Machine-learning estimates (not simulated directly):

ML-HSE06 hybrid DFT run on SrAl4S7 in Pmn21, no. 31 finished: predicted band gap = 4.38 eV
ML-HSE06 hybrid DFT run on CaScVO4 in C2/m finished: predicted band gap = 2.90 eV
ML-HSE06 hybrid DFT run on K2W2O7 in Pnna finished: predicted band gap = 3.92 eV
ML-HSE06 hybrid DFT run on Mg2I2Cl in C2/m, no. 12 finished: predicted band gap = 2.93 eV
ML-DD-r2SCANH with spin-orbit coupling run on SrCdBiH in P-3m1, no. 164 finished: predicted band gap = 0.61 eV
ML-G0W0 with spin-orbit coupling run on Si64C in Cmm2, no. 35 finished: predicted band gap = 1.03 eV
ML-HSE06 hybrid DFT run on GdYO3 in P63/mmc, no. 194 finished: predicted band gap = 4.81 eV
ML-HSE06 hybrid DFT run on HfTi3O8 in Ia-3, no. 206 finished: predicted band gap = 3.91 eV